Properties predicted by machine learning for possibly hypothetical materials

According to ML-r²SCAN, YAlSiO in P63mc has a highest phonon frequency ω_max of 621 cm^-1. At the ML-r²SCAN level, Mg₄P₆ON₁₂ in I4̄3m shows a highest phonon frequency ω_max of 1222 cm^-1. According to ML-r²SCAN, Mg₂Ti₃O₈ in Pmn2₁ has a highest phonon frequency ω_max of 808 cm^-1. According to ML-r²SCAN, ScGa₃Nb₁₂O₃₆ in Cm has a highest phonon frequency ω_max of 958 cm^-1. According to ML-r²SCAN, Sr2Zn3O3S2 in Pbam has a highest phonon frequency ω_max of 642 cm^-1. At the ML-r²SCAN level, CaPd(SO₄)₂ in C2/m shows a highest phonon frequency ω_max of 1295 cm^-1. According to ML-r2SCAN+U, chromium trifluoride in R3̄c has a highest phonon frequency ω_max of 691 cm^-1. According to ML-r2SCAN+rVV10, Ra₃GeSeS₂O₂ in P2₁2₁2₁ has a highest phonon frequency ω_max of 700 cm^-1. At the ML-r²SCAN level, Ba₃InCl₃F₆ in P6₃/m shows a highest phonon frequency ω_max of 440 cm^-1. At the ML-r²SCAN level, Sc₂CoSn₂ in C2/m shows a highest phonon frequency ω_max of 264 cm^-1. At the ML-r2SCAN+U level, Sr₃CoRhS₆ in C2/c shows a highest phonon frequency ω_max of 356 cm^-1. According to ML-r2SCAN+rVV10, Ba4Sr3Ca2P6 in Pc has a highest phonon frequency ω_max of 305 cm^-1. At the ML-r2SCAN+U level, Gd2Ni2O5 in Pnma shows a highest phonon frequency ω_max of 658 cm^-1. According to ML-r2SCAN+rVV10, HgMn₇Te₈ in F4̄3m has a highest phonon frequency ω_max of 214 cm^-1. At the ML-r²SCAN level, BaSrCa₆Sn₂Ge₂ in R3̄ shows a highest phonon frequency ω_max of 219 cm^-1. According to ML-r²SCAN, Fe2IrGa in P4/mmm has a highest phonon frequency ω_max of 291 cm^-1. According to ML-r²SCAN, Zn₃₂Ta₁₅VO₇₂ in P3 has a highest phonon frequency ω_max of 854 cm^-1. According to ML-r²SCAN, Na₂Ba₃Ga₂F₁₄ in I2₁3 has a highest phonon frequency ω_max of 540 cm^-1. According to ML-r²SCAN, Ac₂SbCoS₈ in P1̄ has a highest phonon frequency ω_max of 462 cm^-1. At the ML-r²SCAN level, Gd₃BO in Pm3̄m shows a highest phonon frequency ω_max of 489 cm^-1. According to ML-r²SCAN, Rb2Zn3S4 in Ibam has a highest phonon frequency ω_max of 341 cm^-1. At the ML-r2SCAN+rVV10 level, Mg4Sc5Ti3S16 in R-3m shows a highest phonon frequency ω_max of 427 cm^-1. According to ML-r2SCAN+rVV10, MgPSe2S in C2/m has a highest phonon frequency ω_max of 563 cm^-1. According to ML-r2SCAN+U, SrGa₈Cu₃O₁₆ in R3 has a highest phonon frequency ω_max of 698 cm^-1.